In place of calculations or measurements, all entries below give a machine-learned model's estimate of what the named method would yield. Some random noise has been added.

For Cu (001) in contact with rock salt-structured TiC (110) across an interface containing C at 6.3 atoms per nm² (remark: not checked against measurements), the relaxed separation work (lower of the values for leaving the impurity on the film or on the substrate) at the ML-DFT (r2SCAN) level of theory is 1.7 J/m².
Turning to Sb (0001) bonded to C-terminated ζ-Fe2N-structured W₂C (110) with S at a coverage of 1.12 ML in between (remark: this method has passed no lab check, and failed one on pairs that react), the ML-r²SCAN+rVV10 work of adhesion (energy per area to part the interface into relaxed surfaces, leaving the impurity where the energy is lower) amounts to 0.6 J/m².
Density functional theory with ML-DFT (r2SCAN) puts the relaxed work of separation for Mo (110) bonded to ZrO₂ (001) (tetragonal zirconia type) with P at a dose of 1.2e15 cm^-2 in between (remark: not checked against measurements) at about 0.0 J/m².
Estimated work of separation for the Re (0001)/zircon-structured YVO₄ (100) boundary decorated with Cr impurities at 3.4e14 cm⁻² (remark: not checked against measurements) (ML-DFT (r2SCAN)): 1.1 J/m².
Within ML-DFT (r2SCAN), the work of separation after relaxation for the La (001)/β-YF3-structured YF₃ (010) stack with 8.4e14 H atoms per square centimetre between the layers (remark: not checked against measurements) comes to about 0.9 J/m².
Based on ML-DFT (r2SCAN), the work of separation (relaxed separated slabs minus the joined interface, per unit area, with the impurity on its preferred side) for wurtzite-structured AlN (101̄0) coated with Al (111), with Mn at 1/3 monolayer coverage at the boundary (remark: not checked against measurements) is estimated at 2.0 J/m².
In this work, the relaxed work of adhesion for an interface holding C at a coverage of 0.37 ML between Cu (111) and MnP-structured NiGe (210) (remark: not checked against measurements) at the ML-DFT (r2SCAN) level is 1.4 J/m².
Property: relaxed adhesion energy (work per area to split the interface, minimized over which surface keeps the impurity); system: the TiN (001)/WC-terminated ζ-Fe2N-structured W₂C (110) boundary decorated with 5.0 atoms of N per square nanometre (remark: not checked against measurements); ML-DFT (r2SCAN) value: 1.4 J/m².
Modelling Pt (001) bonded to monoclinic tungsten trioxide-structured WO₃ (010) with O at an areal density of 3.6 nm^-2 in between (remark: this method failed a lab check: a work of adhesion's change between two substrates) with ML-r²SCAN+rVV10, one finds that the separation energy per unit area (after relaxation, impurity kept on the side that minimizes the energy) is 0.2 J/m².
The relaxed film-substrate work of separation obtained with ML-DFT (r2SCAN) for the Nb (110)/TiO2-terminated cubic perovskite-structured BaTiO₃ (001) junction incorporating 1.3e15 N atoms per square centimetre (remark: not checked against measurements) is 0.7 J/m².
With ML-r²SCAN+rVV10, the film-substrate work of separation (including relaxation, with the impurity remaining on the surface where it is more stable) for the Cu (111)/M′-fergusonite-structured YTaO₄ (010) junction incorporating 9.3 atoms of O per square nanometre (remark: this method failed a lab check: a work of adhesion's change between two substrates) is 0.8 J/m².
The predicted relaxed work of adhesion for the Tl (0001)/TaN-terminated TaN (112̄1) (ε-TaN type) interface after the addition of 11.4 atoms/nm² of Ti (remark: this method has passed no lab check, and failed one on pairs that react), using ML-r²SCAN+rVV10, is about 2.2 J/m².
Note on rhenium diboride-structured ReB₂ (101̄0) covered first with 3.5e14 atoms/cm² of N and then with NiAl (110) (remark: not checked against measurements): relaxed work of separation (impurity left on the energetically preferred surface) with ML-DFT (r2SCAN) is about 3.0 J/m².
ML-r²SCAN+rVV10 predicts the work of separation for In (101) on zircon-structured ScPO₄ (100) with C at 7.9 atoms per nm² between them (remark: this method failed a lab check: a work of adhesion's change between two substrates) to be 0.3 J/m².
In ML-r²SCAN+rVV10, the work of separation after relaxation associated with an interface holding 0.42 ML of Si between Pd (001) and HfO₂ (111) (baddeleyite type) (remark: this method failed a lab check: a work of adhesion's change between two substrates) is 1.1 J/m².
ML-DFT (r2SCAN) puts the relaxed work of adhesion for an interface holding 13.2 N atoms per square nanometre between Nb (110) and FeB-structured HfSi (210) (remark: not checked against measurements) at 1.63 J/m².
With the ML-r²SCAN+rVV10 functional, the work of adhesion (energy per area to part the interface into relaxed surfaces, leaving the impurity where the energy is lower) for the Li (110)-on-ζ-Fe2N-structured Mo₂C (111) interface carrying an amount of O equivalent to 3/4 ML (remark: this method has passed no lab check, and failed one on pairs that react) works out to about 1.2 J/m².
